Estimated by a model fitted to DFT

Fm-3m Li2O(111) on F-43m ZnTe(111)B; ML-estimated r²SCAN+rVV10; work of separation 0.46 J/m²
tetragonal Tb2O2Te(103)/cubic PbF2(110); ML-estimated r²SCAN+rVV10; work of separation 1.04 J/m²
P63/mcm Y5Ge3(10-10) on Fm-3m LaS(100); ML-estimated r²SCAN+rVV10; work of separation 1.41 J/m²
hexagonal La(0001)/tetragonal Dy2O2Te(101); ML-estimated r²SCAN+rVV10 (remark: this method failed a lab check: work of separation); work of separation 1.72 J/m²
Ce(111)–O-terminated PtCoO2(0001) interface; ML-estimated r²SCAN+rVV10 (remark: this method has passed no lab check, and failed one on pairs that react); work of separation 5 J/m²
413 MAX phase AlTi4N3(0001)/inverse perovskite Ti3InN(111); ML-estimated r²SCAN+rVV10; work of separation 5 J/m²
I-42m Cu2HgSiTe4(110) on R3m GeTe(11-20); ML-estimated r²SCAN+rVV10; work of separation 0.61 J/m²
orthorhombic IrSi(010)/tetragonal Zr3Te(101); ML-estimated r²SCAN+rVV10; work of separation 3.55 J/m²
monoclinic Pt3Si(10-1)/orthorhombic LaScO3(001); ML-estimated r²SCAN+rVV10 (remark: this method failed a lab check: work of separation); work of separation 1.76 J/m²
tetragonal ZnGeP2(100)/monoclinic NiWO4(120); ML-estimated r²SCAN+rVV10; work of separation 0.91 J/m²
Fm-3m YH2(111) on I41/amd GdVO4(100); ML-estimated r²SCAN+rVV10 (remark: this method failed a lab check: work of separation); work of separation 1.38 J/m²
P-3m1 ZrTe2(0001) on Cmcm NiB(111); ML-estimated r²SCAN+rVV10; work of separation 0.57 J/m²